ScNb2O4 [Pbcm, no. 57] was studied in ML-r2SCAN meta-GGA, where its εs equals 16.
TeAs2O7 [P63/m] was studied in ML-r2SCAN meta-GGA, where its εs equals 11.
BeV6Cu2O12 [P21/c] was studied in ML-r²SCAN+U and HSE06, where its εs equals 17.
Ba3Ta8Rh2O26 [Cmcm] was studied in ML-HSE06 hybrid DFT, where its εs equals 38.